Estimates, from a fitted model

# ML-estimated linear expansion coefficient [10⁻⁶/K]; ML-estimated Debye temperature [kelvins]; ML-estimated volume per atom [Å^3]; ML-estimated thermal conductivity [W/(m K)]; ML-estimated enthalpy of formation [eV/at.]
HB is 30.5, 373, 10.14, 10.1, -0.08
Na<sub>8</sub>Ni<sub>0.25</sub>Cu<sub>4.75</sub>O<sub>10</sub> is 19.5, 360, 13.04, 3.53, -1.30
Sr<sub>2</sub>Si<sub>3</sub>Pd is 13.1, 326, 23.1, 12.6, -0.65
LaCu<sub>4</sub>H<sub>3</sub> (space group P4/nmm) is 17.4, 361, 11.59, 27.2, -0.22
Ta<sub>0.98</sub>Zr<sub>0.02</sub>C<sub>0.98</sub> is 6.9, 593, 11.03, 52, -0.75
Fe<sub>0.88</sub>Nd<sub>0.12</sub>BO<sub>3</sub> is 7.3, 583, 9.64, 7.6, -2.31
PbHI<sub>3</sub>O<sub>9</sub> is 24.3, 205, 14.78, 0.75, -0.58
NdAgAs<sub>4</sub>O<sub>12</sub> is 7.3, 360, 13.79, 1.99, -1.73
Lu2Sn1.9Ge0.1O7 is 9.0, 479, 12.26, 2.07, -2.86
LiYTe<sub>2</sub> is 19.1, 213, 28.6, 1.66, -1.49
Cd<sub>0.92</sub>Zn<sub>0.08</sub>F<sub>2</sub> (space group Fm-3m) is 18.5, 318, 12.88, 2.79, -2.44
Ba<sub>2</sub>La<sub>3</sub>Cu<sub>2</sub>As<sub>3</sub>O<sub>16</sub> is 9.4, 343, 14.55, 2.22, -2.50
Sc0.9Al0.1HO2 is 9.3, 590, 9.95, 4.59, -2.84
Se<sub>4</sub>VYb is 13.4, 182, 23.3, 1.25, -1.13
Ce<sub>6</sub>As is 11.0, 155, 31.0, 2.66, -0.46
Sc<sub>0.36</sub>Co<sub>0.64</sub>Ag<sub>0.98</sub>O<sub>2</sub> is 7.0, 336, 11.97, 3.82, -1.50
FeH<sub>6</sub>TeO<sub>6</sub>F is 18.4, 362, 9.92, 1.37, -1.20
Ir<sub>0.1</sub>Pt<sub>0.9</sub> is 8.8, 237, 14.93, 45.2, 0.05
Mg<sub>10</sub>AgSbAs<sub>6</sub> is 13.7, 310, 22.5, 1.81, -0.66
NdCO3F is 14.9, 427, 12.04, 2.08, -2.96
Si<sub>6</sub>P is 4.2, 581, 19.44, 20.7, -0.10
Ca4InAu3O10 is 12.7, 329, 13.59, 2.14, -1.86
Mg<sub>2</sub>SbAgPb<sub>2</sub>F<sub>18</sub> is 18.5, 251, 14.36, 1.30, -2.43
Si<sub>0.6</sub>Ge<sub>0.4</sub>O<sub>2</sub> is 9.9, 480, 12.73, 7.2, -2.69
cobalt monochloride is 22.9, 216, 18.67, 3.85, -0.71
ZrSi2C3 is 4.0, 688, 11.53, 19.6, -0.42
BaZrCuMo<sub>2</sub>O<sub>10</sub> is 6.9, 337, 14.89, 1.87, -2.46
Gd<sub>4</sub>Ge<sub>3</sub>O<sub>12</sub> is 6.8, 377, 13.41, 2.88, -3.02
V0.8Cu0.2 (space group Im-3m) is 8.8, 416, 13.57, 15.4, 0.01
In<sub>0.99</sub>W<sub>0.01</sub>N is 3.7, 387, 15.32, 69, -0.09
Mo0.948Al0.9445S0.0095Si1.098 is 9.3, 591, 14.21, 11.0, -0.44
Cr<sub>1.19</sub>Ga<sub>0.81</sub>O<sub>3</sub> is 7.0, 616, 10.01, 7.0, -2.35